Neural-network predictions for real and hypothetical materials

ML-r²SCAN with hybrid band edges run on a-AlO₀.₆N₀.₆/InP (remark: a learned potential made the glass; this method failed a lab check) finished: electron barrier = 2.1 eV
ML-HSE06+SOC run on Zn₀.₅Cd₀.₃₇₅Mg₀.₁₂₅S/SiGe (Ge content 31.25%), (001) orientation, at the in-plane lattice constant of Si₀.₂₅Ge₀.₇₅ (remark: this method failed a lab check) finished: hole barrier from the first layer into the second = -1.6 eV
ML-DFT-r2SCAN run on AcRhSi (P63/mmc), (10-12) surface finished: work function = 3.3 eV
ML-r²SCAN+rVV10 run on Cs2BeSeS (I-4) finished: shear modulus = 9 GPa
ML-r²SCAN+rVV10 run on amorphous Pd66Hf34 oxide (remark: a learned potential made the glass) finished: Young's modulus = 95 GPa
ML-r²SCAN+rVV10 run on amorphous Al54Si29Ba17 oxide (remark: a learned potential made the glass) finished: density = 3.3 g/cm³
ML-DFT-r2SCAN run on intermetallic SrPd₆Sn₄ (#187), neutral vacancy on the Sn sublattice (VSn), at the Sn-rich extreme finished: formation energy = 1.8 eV
ML-DFT-r2SCAN run on dicalcium germanate (Ca₂GeO₄) (#36) finished: mean linear thermal expansion at 300 K = 11 ppm/K
ML-r²SCAN+rVV10 run on Ca2PdF6 (P42/mnm), (210) surface finished: ionization potential = 6.4 eV
ML-r²SCAN+rVV10 with HSE06 band edges run on Cu(111) on NaTaO3(001) (orthorhombic perovskite structure) finished: electron barrier = 0.2 eV
ML-r²SCAN+rVV10 run on amorphous Si91Pd9 oxide (remark: a learned potential made the glass) finished: Young's modulus = 66 GPa
ML-DFT-r2SCAN run on tin titanium oxide SnTiO₄ (#88), (110) surface, from the bulk band edges finished: ionization potential = 8.0 eV
ML-r²SCAN+rVV10 with HSE06 band edges run on strontium monosulfide (SrS) (#225), Li substitutional on Sr (LiSr) (remark: further charges may be stable) finished: transition level above valence band (0/-1) = 0.6 eV
ML-r²SCAN+U+rVV10 run on nickel palladium fluoride NiPdF₆ (#2), (2̄12) surface, from the bulk band edges finished: ionization potential = 9.7 eV
ML-r²SCAN+rVV10 run on P63/mcm Sc5Si3(10-10) on P63mc ZnO(11-20) (remark: this method failed a lab check) finished: work of separation = 3.1 J/m²
ML-DFT-HSE06 run on rubidium yttrium manganese selenide RbYMnSe₃ (#63), (130) surface, from the bulk band edges finished: ionization potential = 5.2 eV
ML-DFT-r2SCAN run on Y₂Zn₄HfTe₄S₅ (#115), neutral vacancy on the Te sublattice (VTe), at the Te-rich extreme finished: formation energy = 3.0 eV
ML-r²SCAN+rVV10 run on monolayer BiOI on Au(110) finished: unrelaxed work of separation = 0.5 J/m²
ML-r²SCAN+rVV10 with HSE06 band edges run on monoclinic InTaO₄ (010) with a tetragonal ZrSiSe (001) overlayer (remark: this method failed a lab check) finished: electron barrier = 2.3 eV
an ML model of a dielectric-dependent hybrid+SOC run on β-Al₀.₅In₀.₅GaO₃/β-Ga₂O₃, (010) orientation, at the in-plane lattice constant of β-In₀.₂₅Ga₁.₇₅O₃ (remark: this method failed a lab check) finished: electron barrier from the first layer into the second = 0.0 eV
ML-r²SCAN+rVV10 run on K (110) on cuprite-type Cu₂O (111) (remark: this method failed a lab check) finished: work of separation = 1.2 J/m²
ML-DFT-r2SCAN run on crystalline W₃ScN₄/a-Al₂O₃ interface, with 2 interfacial O atoms per nm² (remark: a learned potential made the glass; this method failed a lab check) finished: effective work function = 4.1 eV
an ML model of the study of adsorption in HSE06 (starting from r²SCAN's structures) run on CdAlSbSe(112̄0) surface (#160) finished: adsorption energy of CH3 by HSE06 = 1.0 eV
ML-DFT-r2SCAN run on intermetallic Pd₅CuBe₃(110) surface (#107) finished: work function = 4.7 eV
ML-r²SCAN+rVV10 run on R-3m Pt2Te3(0001) on Fm-3m Ir2P(111) (remark: this method failed a lab check) finished: work of separation = 1.5 J/m²
ML-r²SCAN+rVV10 run on Fe (110) on Nb-ended aluminium diboride-type NbB₂ (0001) (remark: this method failed a lab check) finished: work of separation = 5.2 J/m²
ML-DFT-r2SCAN run on yttrium scandium tin germanide Y₄Sc₈Sn₆Ge₃ (#12), (Sn_Ge + Ge_Sn) defect complex, charge: 0 finished: energy to exchange two nearby atoms = 0.3 eV
ML-DFT-r2SCAN run on dysprosium indium arsenide DyInAs₂ (#20) finished: resistivity at 300 K = 49 μΩ cm
ML-DFT-r2SCAN run on intermetallic Sc₅Rh₆In (#71) finished: shear modulus = 66 GPa
ML-r²SCAN+rVV10 with HSE06 band edges run on strontium copper aluminum sulfide SrCuAlS₃ (#11), N substitutional on S (NS), at the chemical potential limit most favorable to the defect (remark: further charges may be stable) finished: formation energy with Fermi level in mid gap = 2.0 eV
ML-r²SCAN+rVV10 with HSE06 band edges run on anti-K2NiF4-type Ca₄P₂O (001) with a face-centered cubic Al (110) overlayer (remark: this method failed a lab check) finished: electron barrier = 0.4 eV
ML-r²SCAN+D3 run on amorphous As55Sb4Se41 (remark: a learned potential made the glass) finished: estimated gap without tail states = 1.5 eV